Surrogate-model predictions

Task: estimate the ML-predicted DFT-r2SCAN result for $\mathrm{Fe_{i}}$ migration in rutile TiO$_{2}$ (q=+3).
Answer: migration barrier 0.78 eV

Task: estimate the ML-DFT-HSE06 result for Sc on Si's site next to interstitial O in alpha-quartz SiO2 in P3221 (remark: shallow levels aren't counted).
Answer: transition level above valence band (+1/0) 1.19 eV

Task: estimate the ML-estimated DFT-HSE06 result for the $\mathrm{H_{i}}$–$\mathrm{H_{i}}$ complex in tetragonal TiSrO$_{3}$.
Answer: binding energy (positive if they attract) (Fermi level at the conduction band's bottom) -0.05 eV

Q: What does estimated DFT-HSE06 give for the $\mathrm{Re_{In}}$–$\mathrm{N_{O}}$ complex in bixbyite In$_{2}$O$_{3}$ (remark: shallow levels aren't counted)?
A: The transition level below conduction band (+5/+3) is 2.29 eV.

Task: estimate the surrogate DFT-HSE06 result for Br migration by the interstitial mechanism in GaSb in F-43m (zinc-blende, charge +1).
Answer: migration barrier 1.11 eV

Q: What does estimated DFT-HSE06 give for the $\mathrm{Sn_{La}}$–$\mathrm{Ga_{La}}$ complex in hexagonal La$_{2}$O$_{3}$?
A: The binding energy (positive if they attract) (Ga_La(-2) + Sn_La(-1) → Ga_La–Sn_La(-3)) is 0.18 eV.

Q: What does estimated DFT-HSE06 give for the $\mathrm{Li_{Si}}$–$\mathrm{C_{Si}}$ complex in sinoite (Si$_{2}$N$_{2}$O) (remark: shallow levels aren't counted)?
A: The transition level above valence band (-2/-3) is 3.32 eV.

Q: What does estimated DFT-HSE06 give for the $\mathrm{C_{i}}$–$\mathrm{P_{Al}}$ complex in AlN?
A: The binding energy (positive if they attract) (P_Al(+2) + C_i(+1) → P_Al–C_i(+3)) is -0.68 eV.